compound, symmetry, theory, interband contribution to ε_2 at 5 eV
Hf2Au3, I4/mmm, ML-DFT (r2SCAN), 12